Estimates from a network trained on simulations for real and hypothetical materials (not first-principles results).

ML-r2SCAN gives V₂Te₆Ir in No. 63 a solar absorptivity of the opaque material of 54.0 %. ML-r2SCAN gives Sr₂Mg₂Zn₄Ag₂C in No. 59 a solar absorptivity of the opaque material of 32.3 %.